Estimated by a model fitted to DFT

ZB GaAs, chlorine interstitial next to a N_i interstitial by ML-HSE06 -> energy lowering upon pairing, Cl_i(-1) + N_i(-1) → Cl_i–N_i(-2) 0.34 eV
bixbyite In2O3, extra, interstitial indium atom beside a cobalt atom at an interstitial site by ML-predicted HSE06 -> binding energy of the +1 complex 0.12 eV
diamond, K_C with a neighbouring V_C in charge state -1 by ML-estimated HSE06 -> migration barrier 8.34 eV
Hf0.5Zr0.5O2 in hafnia's polar orthorhombic form, with Hf and Zr in alternate (001) planes, complex of a Hf atom occupying a Zr site and La at a Hf site by estimated HSE06 (remark: shallow levels aren't counted) -> location of ε(+1/0) above the valence band edge 0.67 eV
α-quartz SiO2, interstitial Fe next to interstitial O by ML-estimated HSE06 (remark: shallow levels aren't counted) -> +2/+1 charge-state transition energy above the VBM 0.57 eV
MgO in Fm-3m, C on O's site next to Ga on Mg's site by ML-predicted HSE06 -> binding energy (attraction positive) for C_O(+6) + Ga_Mg(+1) → C_O–Ga_Mg(+7) -2.01 eV
Si-I, nearest-neighbour pair of one O atom in place of a host Si atom and one Na atom in an interstitial position by estimated HSE06 (remark: shallow levels aren't counted) -> thermodynamic +1/0 level above the valence band 0.66 eV
beta-Ga2O3 in C2/m, Mo at a Ga site beside Hf replacing a Ga atom by ML-estimated HSE06 -> binding energy associated with Hf_Ga(+1) + Mo_Ga(+1) → Hf_Ga–Mo_Ga(+2) -0.32 eV
wurtzite AlN, substitutional Fe on the Al site and a single Sr atom replacing Al side by side by ML-estimated HSE06 (remark: shallow levels aren't counted) -> position of the +2/+1 level above the VBM 0.12 eV
wurtzite ZnO, Hf at a site normally held by Zn and the Ag-on-Zn substitution on neighbouring sites by estimated HSE06 (remark: shallow levels aren't counted) -> transition level above valence band (+2/+1) 0.33 eV
monoclinic ZrO2, Li at a site normally held by Zr and the O interstitial side by side by surrogate HSE06 (remark: shallow levels aren't counted) -> -3/-5 ionization level above the VBM 3.14 eV
Y2O3 in Ia-3, Cu migration by the interstitial mechanism, bixbyite, charge -1 by ML-estimated r2SCAN -> diffusion barrier 1.14 eV